Neural-network predictions for materials that may not exist.

NaAlW2O8 (sodium aluminum double tungstate) (P2_1), at 300 K; ML-r2SCAN; wave-like tunneling share of κ_L in percent 19.1
Tm3DyO6 (R3), at 300 K; ML-r2SCAN; wave-like tunneling share of κ_L in percent 2.5
RuBiF7 (Pnma), at 300 K; ML-r2SCAN+rVV10; wave-like tunneling share of κ_L in percent 33.1
MgAg2SiSe4 (Pmn2_1), at 300 K; ML-r2SCAN; wave-like tunneling share of κ_L in percent 24.2
Ag4Cu6Ba5S10 (C2/c), at 300 K; ML-r2SCAN; wave-like tunneling share of κ_L in percent 39.8
CrNa3H6 (P2_1/c), at 300 K; ML-r2SCAN; wave-like tunneling share of κ_L in percent 18.2
BaCu3(AlO3)2F2 (P-3), at 300 K; ML-r2SCAN; wave-like tunneling share of κ_L in percent 8.7
C13H19NO (Cc), at 300 K; ML-r2SCAN; wave-like tunneling share of κ_L in percent 25.4
Ca2NF (Pnma), at 300 K; ML-r2SCAN; wave-like tunneling share of κ_L in percent 10.3
EuHP4O12 (P-1), at 300 K; ML-r2SCAN; wave-like tunneling share of κ_L in percent 20.0
TcZr3Ba24O31F (P4mm), at 300 K; ML-r2SCAN; wave-like tunneling share of κ_L in percent 32.2
NaY2CuO4 (Cmcm), at 300 K; ML-r2SCAN; wave-like tunneling share of κ_L in percent 7.1
ScSbTe3 (P2_1/m), at 300 K; ML-r2SCAN+rVV10; wave-like tunneling share of κ_L in percent 3.2
VRbKS3 (C2/m), at 300 K; ML-r2SCAN+rVV10; wave-like tunneling share of κ_L in percent 15.4
Ru2CaO6 (P-31m), at 300 K; ML-r2SCAN; wave-like tunneling share of κ_L in percent 3.1
BeInAlTeSe3 (P1), at 300 K; ML-r2SCAN+rVV10; wave-like tunneling share of κ_L in percent 0.5
La3YO6 (Ia-3), at 300 K; ML-r2SCAN; wave-like tunneling share of κ_L in percent 8.3
Bi2MgTe4 (R-3m), at 300 K; ML-r2SCAN+rVV10; wave-like tunneling share of κ_L in percent 8.6
AlBa3SbO6 (Pmn2_1), at 300 K; ML-r2SCAN; wave-like tunneling share of κ_L in percent 21.4
ScYS3 (Pnma), at 300 K; ML-r2SCAN; wave-like tunneling share of κ_L in percent 15.4
Cr2NiSrO8 (R-3), at 300 K; ML-r2SCAN+U; wave-like tunneling share of κ_L in percent 21.6
ordered Cs0.5K0.5S (Immm), at 300 K; ML-r2SCAN+rVV10; wave-like tunneling share of κ_L in percent 9.9
InAsSeS3 (P1), at 300 K; ML-r2SCAN+rVV10; wave-like tunneling share of κ_L in percent 2.7
Bi3TeO9V (P6_3), at 300 K; ML-r2SCAN; wave-like tunneling share of κ_L in percent 38.2
Pr2GeO4(CN2) (P-1), at 300 K; ML-r2SCAN; wave-like tunneling share of κ_L in percent 15.1
In3TlSe5 (C2/m), at 300 K; ML-r2SCAN; wave-like tunneling share of κ_L in percent 37.4
Fr2CsErZrS5 (C2), at 300 K; ML-r2SCAN+rVV10; wave-like tunneling share of κ_L in percent 8.7
LuNaK2P2 (Ibam), at 300 K; ML-r2SCAN+rVV10; wave-like tunneling share of κ_L in percent 6.3
MnCsAs (Im-3m), at 300 K; ML-r2SCAN+rVV10; wave-like tunneling share of κ_L in percent 1.9
Fe3(BSe3)2 (Pnnm), at 300 K; ML-r2SCAN+U; wave-like tunneling share of κ_L in percent 9.6
Na4TiO4 (sodium orthotitanate) (P-1), at 300 K; ML-r2SCAN; wave-like tunneling share of κ_L in percent 14.5
Fe2BiSbO8 (Cmmm), at 300 K; ML-r2SCAN; wave-like tunneling share of κ_L in percent 2.2